Predictions of a model fitted to DFT for known or invented materials (not first-principles results)

At the ML-r2SCAN+rVV10 level, a (001)-oriented As14 Mo1 Na8 S4 surface [C2, No. 5] shows a surface formation energy of 0.30 J/m2.
At the ML-r2SCAN+rVV10 level, a (123)-oriented Cl1 F2 Se1 Ta1 surface [Immm, No. 71] shows a surface formation energy of 0.19 J/m2.
At the ML-r²SCAN level, the (11-20) face of thallium gallium selenide (Tl<sub>7</sub>GaSe<sub>8</sub>) [R3m, No. 160] shows a surface formation energy of 0.18 J/m2.
According to ML-r²SCAN, the (011) face of lithium molybdenum oxide (Li<sub>2</sub>Mo<sub>2</sub>O<sub>5</sub>) [P2<sub>1</sub>, No. 4] has a surface formation energy of 1.12 J/m2.
According to ML-r²SCAN, the (20-1) face of calcium indium oxide (Ca<sub>9</sub>In<sub>2</sub>O<sub>12</sub>) [C2/m, No. 12] has a surface formation energy of 0.81 J/m2.
At the ML-r²SCAN level, the (111) face of Y-Sc-Pd compound Y<sub>4</sub>ScPd<sub>5</sub> [P4/mmm, No. 123] shows a surface formation energy of 1.21 J/m2.
According to ML-r2SCAN+rVV10, a (010)-oriented Ag4 Pb1 Se8 Sn1 Zn2 surface [Pccm, No. 49] has a surface formation energy of 0.35 J/m2.
According to ML-r2SCAN+U, the (110) face of zinc titanium tungsten oxide (Zn<sub>16</sub>TiW<sub>7</sub>O<sub>32</sub>) [C2, No. 5] has a surface formation energy of 0.44 J/m2.
At the ML-r²SCAN level, the (201) surface of Zr6C2N [C2/m] shows a surface formation energy of 2.00 J/m2.
According to ML-r²SCAN, the (10-10) surface of Co3AsP3 [P63/m] has a surface formation energy of 1.05 J/m2.
At the ML-r²SCAN level, the (130) face of mercury iron oxide (Hg<sub>2</sub>FeO<sub>6</sub>) [Pbcn, No. 60] shows a surface formation energy of 0.39 J/m2.
At the ML-r²SCAN level, a (01-12)-oriented C2 Cr1 Fe1 Si3 U1 surface [R3m, No. 160] shows a surface formation energy of 1.81 J/m2.